Properties predicted by machine learning for possibly hypothetical materials (not simulated directly):

[ML-r2SCAN with HSE06 band edges] Li3GeAs3Te7 in P1, Li vacancy (remark: further charges may be stable): ε(1+/0) − E_v = 0.1 eV